compound; symmetry; theory; m_h [mₑ]
K3CeIrC6N7; P6_3mc; ML-r2SCAN; 14.3
Cs2MoCl4F2; C2/m; ML-r2SCAN+U+rVV10; 10.6
RbNa2TlF6; R3; ML-r2SCAN; 26.3
GdNbSiN4; Ama2; ML-r2SCAN; 1.31
Sr2La2Sc2O7S; Cmmm; ML-r2SCAN; 1.70
RbVNiS2O10; Amm2; ML-r2SCAN; 5.6
Tm6Mg5Cr4C3S14; P1; ML-r2SCAN+rVV10; 3.7
CsInCl2F2; P4/mmm; ML-r2SCAN+rVV10; 2.19